Estimates, from a fitted model

For each compound: ML-estimated Debye temperature [K]; ML-estimated bulk modulus [GPa]; ML-estimated thermal conductivity λ [W/(m K)]; ML-estimated polycrystalline shear modulus [GPa]
Pt3Ir 270 289 53 90
HoSb12Te12 180 39.0 0.71 20
MgBi2Pd 160 64 19.0 17
SrCrFeAs2 (I4/mmm) 250 60 2.86 32
Ni6CO6 540 188 9.0 80
ZnRh3N 350 220 17.8 80
Mo3O 380 273 15.0 90
CeGa4Rh 300 100 17.1 54
Ca0.7Sr0.3Pb3 140 38.4 19.3 17
RbNb2O6 380 88 1.82 48
Ho2IrIn8 (P4/mmm) 210 73 35.0 35
Er3GaC 320 92 2.59 69
LuNi4Pd 340 160 37.7 70
YMg2Rh9 330 172 21.4 73
SrSi3O 430 81 6.5 50
Mn2SnP2 370 75 4.59 52
YAl2C2 680 142 32.6 120
MnAs2O4N4F24 190 11.7 1.07 6.0
Yb7Mn3B8 (P6/mmm) 340 112 4.67 62
HoSi2Pd5 (I4/mmm) 290 156 14.2 53
YSnIr2 260 173 22.0 62
Ca2CuTe0.29W0.71O6 440 138 2.11 63
BSnPd2 (Fm-3m) 230 146 21.9 39
Ta0.44Rh0.56 270 250 9.3 80
BaPb2 140 30.5 1.32 17
Ho10RuAl3 220 58 0.92 32
YAu6Sn6 170 87 19.9 22
Sc3Se4 (C2/m) 320 66 12.5 41
SnAl3B5H11 400 23.6 3.00 16
Sb4P3Se16 160 19.8 1.01 11
RbZnZrTe3 (Pnma) 150 23.2 0.66 14
InFe 280 84 9.9 42